ML-r2SCAN gives BaTmCo$_{4}$O$_{7}$ (space group P1, No. 1) a mean electron mass of 13.4 electron masses.